Surrogate-model predictions

crystal  theory  remark  work of separation [J/m²]
TiAl3(101) with an YH2(111) overlayer  ML-predicted r²SCAN+rVV10  -  1.9
Fm-3m Pt(100) on Fm-3m Co2MnGe(110)  ML-predicted r²SCAN+rVV10  -  4.7
NiAl(110)/ZrSi2(001) (C49 structure)  ML-predicted r²SCAN+rVV10  this method has passed no lab check, and failed one on pairs that react  2.7
Ti(0001)/TiC(001) (rock salt structure)  ML-predicted r²SCAN+rVV10  this method has passed no lab check, and failed one on pairs that react  3.9
K2PdCl4(001) with a RbCaF3(100) overlayer  ML-predicted r²SCAN+rVV10  -  0.5
AlSb(110) with an InF3(11-20) overlayer  ML-predicted r²SCAN+rVV10  -  1.2
Mo(110) with a Ru4Si3(010) overlayer  ML-predicted r²SCAN+rVV10  -  5.1
Mo3Si(100) with a TaSe3(10-2) overlayer  ML-predicted r²SCAN+rVV10  -  2.2
BaAg2(011) with a Ti3O(10-10) overlayer  ML-predicted r²SCAN+rVV10  -  1.7
R-3 Mo3Te4(10-11) on Fm-3m TaC(100)  ML-predicted r²SCAN+rVV10  -  1
Rh(100) with a CaAg(010) overlayer  ML-predicted r²SCAN+rVV10  -  2.9
P-3m1 La2O3(0001) on R-3m Ba2NF(0001)  ML-predicted r²SCAN+rVV10  -  0.9
CuAu(001) with an Ag(100) overlayer  ML-predicted r²SCAN+rVV10  -  3.3
ZnO(10-10) with a Nb3Sn(100) overlayer  ML-predicted r²SCAN+rVV10  this method failed a lab check: work of separation  2.4
Ta(100) with a SrPd5(0001) overlayer  ML-predicted r²SCAN+rVV10  -  4.9
Pnma SrRuO3(010) on Fd-3m LaRu2(100)  ML-predicted r²SCAN+rVV10  -  4.2
SrHg(100) with a TiAl(110) overlayer  ML-predicted r²SCAN+rVV10  -  2.1
BaCu2S2(101) with a hexagonal CdS(10-10) overlayer  ML-predicted r²SCAN+rVV10  -  1.1
Fd-3m TiW(110) [bcc (110)] on Fd-3m ZrMo2(110)  ML-predicted r²SCAN+rVV10  -  4.6
BaSnO3(110) with a WC(10-10) overlayer  ML-predicted r²SCAN+rVV10  this method failed a lab check: work of separation  1.9
Si3Ge(110) [diamond structure (100)] with a NiGe(001) overlayer  ML-predicted r²SCAN+rVV10  this method failed a lab check: work of separation  2.6
Mg2PN3(100) with a MoP(0001) overlayer  ML-predicted r²SCAN+rVV10  this method failed a lab check: work of separation  2
Cmcm FeAl6(100) on C2/m Hf2Te(100)  ML-predicted r²SCAN+rVV10  -  1.8
InGaAs2(100) [zincblende (110)] with a TiRu(110) overlayer  ML-predicted r²SCAN+rVV10  this method failed a lab check: work of separation  2.7